Surrogate-model predictions

compound & theory & work of separation (WoS) [J/m^2] \\
\hline
Hf (10-10) covered by YGe (111) & ML-r2SCAN+rVV10 & 2.71 \\
Y2C (0001) covered by LaSe (100) & ML-r2SCAN+rVV10 & 1.2 \\